Calculated results with some random noise added

{"formula": "diamond (carbon)", "case": "beryllium–vacancy pair", "xc": "approximate DFT-HSE06", "transition level ε(2-/-) measured from the VBM [eV]": 2.71}
{"formula": "InGaZnO₄ (IGZO)", "sg": "P2/m, #10", "case": "lithium-on-zinc substitution complexed with a zinc vacancy, modeled as an ordered alloy", "xc": "approximate DFT-HSE06", "Eb for (Li_Zn–V_Zn) (q = -3) formed from Li_Zn (q = -1) + V_Zn (q = -2) (> 0 is attractive) [eV]": -0.5}
{"formula": "zinc-blende ZnSe", "sg": "F4̄3m, #216", "case": "V_Zn-mediated Ti_Zn diffusion, q=0", "xc": "approximate DFT-r2SCAN", "migration barrier for 3D percolation [eV]": 1.73}
{"formula": "InP", "sg": "F-43m", "case": "Sn migration by the interstitial mechanism, zinc-blende, charge 0", "xc": "approximate DFT-HSE06", "migration barrier for 3D percolation [eV]": 1.19}
{"formula": "wurtzite gallium nitride", "sg": "P6₃mc, #186", "case": "phosphorus-on-nitrogen substitution complexed with a gallium vacancy", "xc": "approximate DFT-HSE06", "remark": "P_N–v_Ga can rearrange into a lower defect", "Eb for (P_N–V_Ga) (q = -1) formed from P_N (q = 0) + V_Ga (q = -1) (> 0 is attractive) [eV]": 2.79}
{"formula": "zinc-blende SiGe", "case": "silicon vacancy, modeled as an ordered alloy", "xc": "approximate DFT-HSE06", "remark": "at or just beyond a band edge in HSE06", "transition level ε(+/2+) measured from the VBM [eV]": 0.17}
{"formula": "2H-WSe2", "sg": "P63/mmc", "case": "P on Se's site next to a vacancy of W", "xc": "approximate DFT-HSE06", "remark": "P_Se–v_W can rearrange into a lower defect", "Eb for (P_Se–V_W) (q = -1) formed from P_Se (q = -1) + V_W (q = 0) (> 0 is attractive) [eV]": 0.56}
{"formula": "ferroelectric orthorhombic hafnium oxide", "case": "silicon-on-hafnium substitution complexed with an oxygen self-interstitial", "xc": "approximate DFT-HSE06", "remark": "some electrons of Si_Hf–O_i(-4) may be the host's own", "transition level ε(4-/2-) measured from the VBM [eV]": 5.24}
{"formula": "monoclinic zirconia", "case": "nitrogen-on-oxygen substitution complexed with an yttrium-on-zirconium substitution", "xc": "approximate DFT-HSE06", "remark": "N_O–Y_Zr(+6) has rearranged away from the named sites; the host may rearrange around N_O–Y_Zr(+6); N_O–Y_Zr(+6) may not be converged; the host may rearrange around Y_Zr(+1)", "Eb for (N_O–Y_Zr) (q = +6) formed from N_O (q = +5) + Y_Zr (q = +1) (> 0 is attractive) [eV]": 0.73}
{"formula": "BeO", "sg": "P63mc", "case": "Sb migration by the interstitial mechanism, wurtzite, charge -1", "xc": "approximate DFT-r2SCAN", "energy barrier for migration within the (0 0 1) plane [eV]": 0.95}
{"formula": "bulk 2H-molybdenum disulfide", "sg": "P6₃/mmc, #194", "case": "gold hopping between interstitial positions, q=+1", "xc": "approximate DFT-r2SCAN", "remark": "r2SCAN's barrier changed by -0.11 eV from the smaller supercell to the larger, so it may not be converged in the cell's size", "energy barrier for migration within the (0 0 1) plane [eV]": 0.08}
{"formula": "rock-salt zirconium nitride", "sg": "Fm3̄m, #225", "case": "carbon hopping between interstitial positions", "xc": "approximate DFT-r2SCAN", "migration barrier for 3D percolation [eV]": 2.41}
{"formula": "GeO2", "sg": "P42/mnm", "case": "Ga migration by the vacancy mechanism, rutile, on Ge's site, paired with a vacancy of Ge, charge -5", "xc": "approximate DFT-r2SCAN", "remark": "The guest and the vacancy have formal charges of one sign, so they may repel, and be kept together only by the definition", "E_mig along [1 1̄ 0] [eV]": 2.63}
{"formula": "Cu2O", "sg": "Pn-3m", "case": "Zn on Cu's site next to a vacancy of O", "xc": "approximate DFT-HSE06", "transition level ε(0/+) measured from the VBM [eV]": 1.36}
{"formula": "rutile tin dioxide", "sg": "P4₂/mnm, #136", "case": "iron hopping between interstitial positions, q=+3, unpaired electrons: 5", "xc": "approximate DFT-r2SCAN", "E_mig along [0 0 1] [eV]": 0.14}
{"formula": "4H-SiC", "sg": "P63mc", "case": "Al on Si's site next to interstitial C", "xc": "approximate DFT-HSE06", "Eb for (Al_Si–Cᵢ) (q = +3) formed from Al_Si (q = 0) + Cᵢ (q = +2) + h⁺ (> 0 is attractive) [eV]": 1.01}